Estimated by a model fitted to DFT

film of Co2MnSi(211) on germanium monosulfide (100) / ML-predicted r2SCAN+rVV10 (remark: this method failed a lab check: work of separation) / ideal work of separation (W_sep) 1.46 J m-2
film of aluminum diboride (0001) on niobium(111) / ML-predicted r2SCAN+rVV10 / ideal work of separation (W_sep) 4.88 J m-2
film of iridium oxide (110) on copper(II) sulfide (0001) / ML-predicted r2SCAN+rVV10 / ideal work of separation (W_sep) 1.49 J m-2
film of hafnium ditelluride (0001) on ThNi2(0001) / ML-predicted r2SCAN+rVV10 / ideal work of separation (W_sep) 1.73 J m-2
film of LuMg(100) on Ag2BaSnSe4(001) / ML-predicted r2SCAN+rVV10 (remark: this method failed a lab check: work of separation) / ideal work of separation (W_sep) 3.19 J m-2
film of antimony trisulfide (100) on antimony telluride (0001) / ML-predicted r2SCAN+rVV10 / ideal work of separation (W_sep) 0.22 J m-2
film of magnesium titanate (01-12) on niobium pentoxide (100) / ML-predicted r2SCAN+rVV10 / ideal work of separation (W_sep) 2.54 J m-2
film of hexagonal cobalt(0001) on CuPN2(100) / ML-predicted r2SCAN+rVV10 (remark: this method failed a lab check: work of separation) / ideal work of separation (W_sep) 2.68 J m-2
Pnma TlAgTe(001) on P-3m1 HfS2(0001) / ML-predicted r2SCAN+rVV10 / ideal work of separation (W_sep) 0.27 J m-2
film of calcium sulfate (001) on Cu2ZnSiTe4(103) / ML-predicted r2SCAN+rVV10 / ideal work of separation (W_sep) 0.28 J m-2
film of ruthenium dioxide (100) on zinc fluoride (100) / ML-predicted r2SCAN+rVV10 (remark: this method failed a lab check: work of separation) / ideal work of separation (W_sep) 2.2 J m-2
CuPd(110) on MgWO4(010) (wolframite structure) / ML-predicted r2SCAN+rVV10 (remark: this method failed a lab check: a work of adhesion's change between two substrates) / separation work 0.8 J m-2
R-3 CaSnO3(01-12) on Cmc21 BaMgF4(010) / ML-predicted r2SCAN+rVV10 / ideal work of separation (W_sep) 0.85 J m-2
film of tantalum digermanide (0001) on LaGa2(0001) / ML-predicted r2SCAN+rVV10 / ideal work of separation (W_sep) 2.66 J m-2
film of Ba2OTe(001) on ferroelectric orthorhombic hafnium oxide (110) / ML-predicted r2SCAN+rVV10 / ideal work of separation (W_sep) 1.18 J m-2
film of iron platinum (001) on platinum(100) / ML-predicted r2SCAN+rVV10 / ideal work of separation (W_sep) 6.5 J m-2
film of ditungsten carbide (101) on tellurium(10-10) / ML-predicted r2SCAN+rVV10 (remark: this method failed a lab check: work of separation) / ideal work of separation (W_sep) 3.04 J m-2
film of Zr3Te(100) on molybdenum phosphide (10-10) / ML-predicted r2SCAN+rVV10 / ideal work of separation (W_sep) 3.06 J m-2
film of protactinium(110) on PtCoO2(01-12) / ML-predicted r2SCAN+rVV10 / ideal work of separation (W_sep) 4.39 J m-2
film of Pd4Se(001) on silver gallium sulfide (101) / ML-predicted r2SCAN+rVV10 (remark: this method failed a lab check: work of separation) / ideal work of separation (W_sep) 1.77 J m-2
lead(001) on top of FeSi-structured cobalt monosilicide (001) / ML-predicted r2SCAN+rVV10 (remark: this method has passed no lab check, and failed one on pairs that react) / separation work 1.54 J m-2
film of TiGa3(101) on zirconium silicate (110) / ML-predicted r2SCAN+rVV10 (remark: this method failed a lab check: work of separation) / ideal work of separation (W_sep) 1.17 J m-2
film of nickel carbide (10-14) on Th3Sb4(110) / ML-predicted r2SCAN+rVV10 (remark: this method failed a lab check: work of separation) / ideal work of separation (W_sep) 3.29 J m-2
film of zirconium dodecaboride (100) on CoPt(001) / ML-predicted r2SCAN+rVV10 / ideal work of separation (W_sep) 4.98 J m-2
film of gold(100) on palladium diarsenide (110) / ML-predicted r2SCAN+rVV10 / ideal work of separation (W_sep) 1.81 J m-2
Pm-3n Mo3Ga(100) on F-43m GaAs(100) / ML-predicted r2SCAN+rVV10 (remark: this method failed a lab check: work of separation) / ideal work of separation (W_sep) 2.83 J m-2
P-3m1 MgAl2C2(0001) on P4/nmm SrTiN2(001) / ML-predicted r2SCAN+rVV10 / ideal work of separation (W_sep) 0.77 J m-2
film of V3B4(001) on HgIn(10-14) / ML-predicted r2SCAN+rVV10 / ideal work of separation (W_sep) 2.7 J m-2
film of bismuth iridate (100) on yttrium niobate (010) / ML-predicted r2SCAN+rVV10 (remark: this method failed a lab check: work of separation) / ideal work of separation (W_sep) 0.92 J m-2
C2/m Nb2Se(100) on Pnma Fe3C(010) / ML-predicted r2SCAN+rVV10 / ideal work of separation (W_sep) 2.89 J m-2
I4/mmm ZrAl3(001) on P-4m2 AlInAs2(001) [zincblende (100)] / ML-predicted r2SCAN+rVV10 (remark: this method failed a lab check: work of separation) / ideal work of separation (W_sep) 1.66 J m-2
P-3m1 La2O3(0001) on P63/m Si3N4(0001) / ML-predicted r2SCAN+rVV10 / ideal work of separation (W_sep) 3.2 J m-2